Values estimated by a neural network for possibly hypothetical materials:

We ran ML-r²SCAN on NbW3Re2 (space group P-3m1) and found that its compression modulus is 318 GPa.
We ran ML-r²SCAN on crystalline NbVN2 on amorphous HfO2 (remark: a learned potential made the glass; this method failed a lab check) and found that its effective metal work function is 3.80 eV.
We ran ML-r²SCAN on Tl2SiF6 (space group Fm-3m) and found that its static dielectric constant is 12.1.
When cubic Y3Al5O12(110) covered by tetragonal VNi3(101) is calculated with ML-r2SCAN+rVV10 with HSE06 band edges (remark: this method failed a lab check), the ΦBn is 1.75 eV.
We ran ML-r2SCAN+rVV10 on an anti-ThCr2Si2-type La2BiO2(101)/cubic RbCl(100) junction, fit 4 (remark: this method failed a lab check) and found that its work of separation is 0.44 J/m².
When Ho on β-Ga2O3(001) is calculated with ML-r2SCAN with HSE06 band edges (remark: this method failed a lab check; 4f levels left out), the ΦBn is -0.06 eV.
When the CdZnTe2(001)/Au interface is calculated with ML-r2SCAN with HSE06 band edges (remark: this method failed a lab check), the ΦBn is 0.72 eV.
We ran ML-r2SCAN+rVV10 on a-In11Ge22Te19Se48 (remark: a learned potential made the glass) and found that its elastic modulus (E) is 22.0 GPa.
We ran ML-r²SCAN on the interface between crystalline PtW and a-ZrO2, interfacial oxygen 4.5 nm⁻² (remark: a learned potential made the glass) and found that its unrelaxed work of separation is 3.10 J/m².
When Al0.9375Ga0.0625N/In0.0625Al0.5625Ga0.375N (substrate: AlN(0001)) is calculated with ML-HSE06 + spin-orbit coupling (remark: this method failed a lab check), the conduction band step from Al0.9375Ga0.0625N to In0.0625Al0.5625Ga0.375N is -0.89 eV.
When the ClO6Sb3 (010) surface (space group Cc) is calculated with ML-r2SCAN+rVV10, the ionization potential (IP) is 6.97 eV.
We ran ML-r²SCAN on amorphous Si56Sc17Ta15Ti12 oxide (remark: a learned potential made the glass) and found that its estimated bandgap energy with band tails included is 3.44 eV.
When Si0.5Ge0.4375Sn0.0625/Si (substrate: Si(001)) is calculated with ML-HSE06 + spin-orbit coupling (remark: this method failed a lab check), the conduction band step from Si0.5Ge0.4375Sn0.0625 to Si is -0.14 eV.
We ran ML-r²SCAN on La18PPd3Au2 (space group R-3m) and found that its ΔHf is -0.45 eV atom⁻¹.
We ran ML-HSE06 with spin-orbit coupling where it matters, over all directions on In3O6Tl (space group Ia-3) (carriers: electrons) and found that its effective mass of electrons is 0.195 m_e.
When In0.75Al0.25As/In0.6875Al0.3125As0.75P0.25 (substrate: InAs(001)) is calculated with ML-HSE06 + spin-orbit coupling (remark: this method failed a lab check), the conduction band step from In0.75Al0.25As to In0.6875Al0.3125As0.75P0.25 is 0.18 eV.
When the CoNb4NiRuTa (100) surface (space group P4/mmm) is calculated with ML-r²SCAN, the E_vac − EF is 4.16 eV.
We ran ML-r2SCAN+rVV10 with HSE06 band edges on hexagonal InN(11-20) covered by fcc Ag(110) (remark: this method failed a lab check) and found that its ΦBn is -0.57 eV.
When amorphous 55PbO·45SiO2 is calculated with ML-r²SCAN (remark: a learned potential made the glass), the static dielectric constant ε0 is 13.3.
We ran ML-r2SCAN+rVV10 on RbSbSnTe3 (space group P2_1/m) and found that its G-modulus is 12.4 GPa.
We ran ML-r²SCAN on AlCuHgMgTe5Zn (space group C2) and found that its electronic dielectric permittivity εel (r2SCAN meta-GGA) is 8.3.
We ran ML-r²SCAN on the β-Ga2O3(100)/TiRe interface and found that its specific interface energy γi is -1.53 J/m².
We ran ML-r2SCAN+rVV10 on Al2InSb3 (space group Amm2) and found that its ΔHf is -0.20 eV atom⁻¹.
When the CoO4ScZn (11-20) surface (space group R3m) is calculated with ML-r2SCAN+U, the ionization potential (IP) is 5.36 eV.